C14H8Cu2Cl6O (space group C2/c), neutral C-site vacancy, at the C-rich extreme by ML-r2SCAN+rVV10 → E_form 0.31 eV
La3Co4Si4 (space group Immm), neutral La vacancy, La-rich by ML-r2SCAN → E_form 3.77 eV
Y3ZrScS7 (space group P6_3), neutral Zr-site vacancy, at the Zr-rich extreme by ML-r2SCAN → E_form 2.02 eV
MgMnO3 ilmenite, neutral O-site vacancy, at the O-rich extreme by ML-r2SCAN → E_form 3.89 eV
AgGe (space group P6_3/mmc), neutral Ag-site vacancy, at the Ag-rich extreme by ML-r2SCAN → E_form 0.32 eV
BiGaS3 (space group Pcca), neutral S vacancy, S-rich by ML-r2SCAN+rVV10 → E_form 2.12 eV
CaHfNi6Sb14 (space group I4mm), neutral Sb-site vacancy, at the Sb-rich extreme by ML-r2SCAN → E_form 0.39 eV
DyHfN2 (space group R-3m), neutral N-site vacancy, at the N-rich extreme by ML-r2SCAN → E_form 4.47 eV
Mg2AlTaN4 (space group Pmn2_1), neutral Ta-site vacancy, at the Ta-rich extreme by ML-r2SCAN → E_form 11.28 eV
Cd5In2Te8 (space group I-4m2), neutral Te-site vacancy, at the Te-rich extreme by ML-r2SCAN+rVV10 → E_form 2.04 eV
Mg2PtSn (space group F-43m), neutral Sn-site vacancy, at the Sn-rich extreme by ML-r2SCAN → E_form -0.03 eV
Li5AlTe4 (space group P2_1/m), neutral Te-site vacancy, at the Te-rich extreme by ML-HSE06+D3 → E_form 2.87 eV